Calculated results with some random noise added

## monoclinic HfO2, nearest-neighbour configuration of the Sn-on-Hf substitution and one Cu atom in an interstitial position
approximate HSE06 results
remark: some electrons of Sn_Hf–Cu_i(-3) may be the host's own; the host may rearrange around Sn_Hf–Cu_i(-3)
transition level above valence band (-1/-3): 4.98 eV